# Learned estimates of DFT results for real and hypothetical materials (not simulated directly)

[ML-HSE06+SOC] In0.125Al0.3125Ga0.5625N/In0.375Al0.1875Ga0.4375N heterojunction, coherently strained to (0001)-oriented In0.125Al0.875N (remark: this method failed a lab check): conduction band offset (In0.375Al0.1875Ga0.4375N relative to In0.125Al0.3125Ga0.5625N) = -0.7 eV
[ML-r2SCAN and r2SCAN+rVV10] CdZn4Te4S in Imm2: static k value = 10
[ML-r2SCAN with HSE06 band edges] LaTe on ZnO(10-10) (remark: this method failed a lab check): n-type Schottky barrier = -0.2 eV
[ML-r2SCAN] tetragonal Ag3 Ba5 La3 Sr1 Zn4 in P4mm: plasma frequency = 2.7 eV
[ML-r2SCAN] hexagonal lithium indate (10-10) in P63/mmc: ionization potential = 5.7 eV
[ML-HSE06+D3] orthorhombic Ga1 S1 Sb1 Te2 in Pnma: predicted band gap = 1.3 eV
[ML-r2SCAN+rVV10 with HSE06 band edges] Lu2Si2O7(110) [C2/m] on a HfO2(001) [P42/nmc] substrate: valence band offset (Lu2Si2O7 relative to HfO2) = 0.1 eV
[ML-LDA] MgBe2V2O8 in P-3 (remark: without LO-TO splitting): highest optical phonon frequency at Γ = 1042 cm^-1
[ML-r2SCAN with HSE06 band edges] monoclinic silver(I) selenite in P21/c, N_O center (remark: further charges may be stable): (0/-) charge transition level above the VBM = 1.4 eV
[ML-r2SCAN] crystalline W3BaN4 electrode on HfO2, with 2 interfacial O atoms per nm² (remark: a learned potential made the glass): work of separation W_sep without relaxation = 2.7 J/m^2
[ML-r2SCAN+rVV10] bilayer CuBr(OF) (remark: this method failed a lab check): work of adhesion = 0.31 J/m^2
[ML-HSE06+SOC] InP/In0.25Al0.1875Ga0.5625As0.5Sb0.5 heterojunction, coherently strained to (001)-oriented GaAs (remark: this method failed a lab check): conduction band offset (In0.25Al0.1875Ga0.5625As0.5Sb0.5 relative to InP) = 0.3 eV